A fitted model's guesses for materials that may not exist (not simulated directly):

compound	space group	functional	polaron-renormalized electron effective mass [mₑ]
InSnTe3	P-31m	ML-r²SCAN+rVV10 and r²SCAN	0.237
trigonal Si31C33	P3m1	ML-DFT (r2SCAN)	0.43
orthorhombic Ag2MgSnS4	Pmn21	ML-DFT (r2SCAN)	0.216
tetragonal Sm3HfI3O5	P42/nmc	ML-DFT (r2SCAN)	3.15
tetragonal Be5PtTe6	P42/mmc	ML-DFT (r2SCAN)	0.47
monoclinic In14H35C21N5O5	Pm	ML-DFT (r2SCAN)	1.17
orthorhombic Cs2P2Se6	Immm	ML-r²SCAN+rVV10 and r²SCAN	0.99
orthorhombic BSe(SeH)	Cmc21	ML-r²SCAN+rVV10 and r²SCAN	0.54
orthorhombic Hg15TiSe17	Pmm2	ML-r²SCAN+rVV10 and r²SCAN	0.061
orthorhombic Sr3Ti2O7	Fmm2	ML-DFT (r2SCAN)	2.36
orthorhombic NaIn3Te2Se3	Pmc21	ML-r²SCAN+rVV10 and r²SCAN	0.193
tetragonal Mg2ZnMoN4	I-42m	ML-DFT (r2SCAN)	0.76
triclinic CsKHo2C4O12	P-1	ML-DFT (r2SCAN)	5.7
Ra12Cr2As6O9	P-1	ML-r²SCAN+rVV10 and r²SCAN	2.37
monoclinic Ba3Nb5As3PbO24	C2	ML-DFT (r2SCAN)	10.2
triclinic Rb3Ba3TiCrO8	P-1	ML-DFT (r2SCAN)	2.31